Approximate values: calculated results with some random noise added.

The approximate DFT (r2SCAN) number for the binding energy of the complex for (O_N-Si_Ga)^•• formed from O_N^• + Si_Ga^• (positive means attraction) of O on N's site next to Si on Ga's site in wurtzite GaN (P63mc) is about -0.70 eV.
Based on approximate hybrid DFT (HSE06), the ΔE_seg (Si0.75Ge0.25 bulk → interface) for the Si0.75Ge0.25/Si(110) heterojunction with Zn on an interfacial Ge or Si site (1.19×10¹⁴ per cm²) (remark: the alloy is an ordered stand-in) is estimated at about 0.04 eV.
For the binding energy of the complex for EF = Ev + Eg/2 (positive means attraction) of a substitutional nitrogen impurity at the sulfur site paired with a substitutional oxygen impurity at the sulfur site (N_S–O_S) in 2H-WS2, approximate hybrid DFT (HSE06) yields about -0.23 eV.
Checked the approximate hybrid DFT (HSE06) metastable E(0/-1) - E_VBM for a substitutional germanium impurity at the silicon site paired with a silicon-on-nitrogen antisite defect (Ge_Si–Si_N) in beta-Si3N4 (remark: Ge_Si–Si_N(0) can rearrange into a lower defect; Ge_Si–Si_N can rearrange into a lower defect) and got about 2.3 eV.
Our approximate r2SCAN (Ansatz, unrelaxed) estimate of the change in n-type Schottky barrier height for Si-site Al at the junction of amorphous Ti0.50(Si,Ge)0.50 with Si0.5Ge0.5 (sample no. 11, layer 2, site no. 2, local environment: 3 Ge, 1 Si) is about 0.77 eV.
For a substitutional nitrogen impurity at the oxygen site paired with a substitutional tantalum impurity at the zirconium site (N_O–Ta_Zr) in baddeleyite (ZrO2), the E_CBM - E(+5/+3) at the approximate hybrid DFT (HSE06) level of theory is about 4.1 eV.
Modelling the NbIr/β-Ga2O3(010) contact (remark: this method failed its lab check) with approximate r2SCAN with HSE06 band edges, one finds that the φBn is about 0.19 eV.
With exchange and correlation described by approximate r2SCAN+rVV10, the interface separation energy for cubic SrTe(100)/hexagonal MgTe(10-10) is about 0.3 J/m2.
Going by approximate hybrid DFT (HSE06), the migration energy in the (0 0 1) plane for migration of the Si_Ga–V_Ga pair in hexagonal GaN (P6_3mc, no. 186, wurtzite, charge state -2) should be 4.0 eV.
